Estimated by a model fitted to DFT

Calculations on a calcium substitutional on gallium adjacent to a scandium substitutional on gallium in gallium(III) nitride with ML-predicted HSE06 hybrid DFT (remark: shallow levels aren't counted) yield a charge-state transition level (1+/0) referenced to the VBM of 0.07 eV.
With ML-estimated HSE06 hybrid DFT, we obtain for Ca on Ga's site next to a vacancy of Ga in β-Ga2O3 (C2/m) (remark: shallow levels aren't counted) a charge-state transition level (2-/3-) referenced to the VBM of 2.28 eV.
With ML-HSE06 hybrid DFT, we obtain for an yttrium substitutional on hafnium adjacent to an interstitial copper atom in ferroelectric orthorhombic hafnium dioxide (remark: shallow levels aren't counted) a charge-state transition level (2+/1+) referenced to the VBM of 0.68 eV.
Calculations on a tungsten substitutional on zinc adjacent to an interstitial beryllium atom in indium gallium zinc oxide (No. 10) (ordered arrangement of the alloy atoms) with ML-HSE06 hybrid DFT (remark: shallow levels aren't counted) yield a charge-state transition level (5+/4+) referenced to the VBM of 1.72 eV.
Calculations on a sulfur substitutional on oxygen adjacent to a sulfur substitutional on oxygen in hexagonal germanium oxide with estimated HSE06 hybrid DFT (remark: shallow levels aren't counted) yield a charge-state transition level (1+/0) referenced to the VBM of 2.26 eV.
With ML-predicted HSE06 hybrid DFT, we obtain for a beryllium substitutional on aluminum adjacent to a magnesium substitutional on lanthanum in rhombohedral lanthanum aluminum oxide (No. 167) (remark: shallow levels aren't counted) a charge-state transition level (2+/1+) referenced to the VBM of 0.21 eV.
Calculations on a niobium substitutional on silicon adjacent to an interstitial cobalt atom in 4H-carborundum (No. 186) with ML-predicted HSE06 hybrid DFT (remark: shallow levels aren't counted) yield a charge-state transition level (2+/1+) referenced to the VBM of 1.14 eV.
Calculations on a molybdenum substitutional on gallium adjacent to an oxygen substitutional on arsenic in gallium(III) arsenide with ML-predicted HSE06 hybrid DFT (remark: shallow levels aren't counted) yield a charge-state transition level (0/1-) referenced to the VBM of 1.14 eV.
Calculations on a beryllium substitutional on titanium adjacent to an interstitial chlorine atom in anatase titania with ML-estimated HSE06 hybrid DFT (remark: shallow levels aren't counted) yield a charge-state transition level (1+/1-) referenced to the VBM of 1.23 eV.
Calculations on Cl on O's site next to interstitial Be in cubic Sc2O3 (Ia-3) with ML-estimated HSE06 hybrid DFT (remark: shallow levels aren't counted) yield a charge-state transition level (3+/1+) referenced to the VBM of 4.35 eV.
With estimated HSE06 hybrid DFT, we obtain for substitutional aluminum adjacent to substitutional fluorine in elemental silicon (remark: shallow levels aren't counted) a charge-state transition level (2+/1+) referenced to the VBM of 0.41 eV.
Calculations on a germanium substitutional on beryllium adjacent to a phosphorus substitutional on oxygen in alpha-beryllia with surrogate HSE06 hybrid DFT (remark: shallow levels aren't counted) yield a charge-state transition level (4+/3+) referenced to the VBM of 0.39 eV.
Calculations on N on O's site next to interstitial F in alpha-Al2O3 (R-3c) with surrogate HSE06 hybrid DFT (remark: shallow levels aren't counted) yield a charge-state transition level (2+/1+) referenced to the VBM of 1.67 eV.
Calculations on a boron substitutional on silicon adjacent to a sodium substitutional on silicon in beta-trisilicon tetranitride with ML-estimated HSE06 hybrid DFT (remark: shallow levels aren't counted) yield a charge-state transition level (1-/2-) referenced to the VBM of 1.79 eV.
Calculations on Ga on W's site next to Li on W's site in 2H-WSe2 (P63/mmc) with estimated HSE06 hybrid DFT (remark: shallow levels aren't counted) yield a charge-state transition level (0/1-) referenced to the VBM of 0.42 eV.
With ML-predicted HSE06 hybrid DFT, we obtain for a silicon substitutional on tin adjacent to a tantalum substitutional on tin in rutile stannic oxide (remark: shallow levels aren't counted) a charge-state transition level (2+/1+) referenced to the VBM of 0.21 eV.